All values below are estimates from a machine-learned model of what the named method would give, not calculations or measurements. Some random noise has been added.

Modelling a film of Au(111) on RuO2(110) with 6.8e14 Cl atoms per square centimetre at the interface (remark: not checked against measurements) with ML-predicted DFT (r2SCAN), one finds that the relaxed separation work is 0.56 J m⁻².
For a system consisting of the Hf interstitial at the interface of Ge(111) with an overlayer of MoSi2 (MoSi2 type) (remark: an idealized interface), the ML-predicted DFT (r2SCAN) minimum segregation energy (interface minus semiconductor interior, at the most favourable site) is -2.58 eV.
For a pair made of Si on the Sb site and a B interstitial in GaSb, ML-predicted hybrid DFT (HSE06) gives the E_bind for neutral pair from neutral constituents (positive if bound) as 1.31 eV.
Based on ML-predicted DFT (r2SCAN), the interfacial segregation energy (energy at the preferred interface site, taking the semiconductor interior as zero) for an interface between Gd3Si5 and Ge(111) containing the Te_Ge substitutional defect (remark: an idealized interface) is estimated at -2.0 eV.
This section concerns a niobium interstitial defect neighboring substitutional sodium in α-germanium, whose pairing energy for neutral defects (positive means attraction) in ML-predicted hybrid DFT (HSE06) is about 3.1 eV.
Next is the Re–Sc complex (Re_Si–Sc_i) in zinc blende Si0.5Ge0.5 (F-43m, cubic, compositionally ordered alloy), where ML-predicted hybrid DFT (HSE06) puts the pair binding energy (neutral pair from neutral constituents, positive means attraction) at 1.9 eV.
Within ML-predicted hybrid DFT (HSE06), the capture energy (drop in energy on adding one neutral interstitial to the neutral cluster) for the defect in Ge (germanium) made by adding the Ru interstitial to the Sn4V complex comes to 2.2 eV.
This section concerns an interface between Nb3Pt and Si(100) containing the Zr interstitial (remark: an idealized interface), whose best-site segregation energy in ML-predicted DFT (r2SCAN) is -2.9 eV.
Method: ML-predicted hybrid DFT (HSE06); property: binding energy (positive if they attract) (between neutral defects); structure: the Hf-Ni pair (Hf_i–Ni_Mo) in 2H-molybdenum(IV) sulfide; value: 3.9 eV.
The ML-predicted hybrid DFT (HSE06) functional places the E_bind (neutral defects, positive means attraction) for the (Li(Ga) + Be(Ga)) complex in gallium antimonide at 0.4 eV.
The short answer is that the ML-predicted hybrid DFT (HSE06) pairing energy (isolated defects minus complex) for neutral pair from neutral constituents for Se on O's site next to Se on O's site in tetragonal SrTiO3 (I4/mcm) is about 0.1 eV.
